Surrogate-model predictions for materials that may not exist (not simulated directly):

With ML-r2SCAN+rVV10, we obtain for a (010) slab of KCdInSe3 [Cc, monoclinic] a surface energy of 0.4 J/m2.
Calculations on a (10-1) slab of BaPt2SnAs [P21/m, monoclinic] with ML-r²SCAN yield a surface energy of 0.7 J/m2.
Calculations on the (001) surface of CaSnTe2 [P4/nmm] with ML-r²SCAN yield a surface energy of 0.2 J/m2.
With ML-r²SCAN, we obtain for a (001) slab of ordered ScP0.5As0.5 [P4/nmm, tetragonal] a surface energy of 0.7 J/m2.